Approximate values from a learned model for known or invented materials (not calculations)

ML-r2SCAN shifted to the HSE06 gap + SOC predicts that At5Ca4P [C2/m, #12] has a double refraction for 589 nm light of 0.030.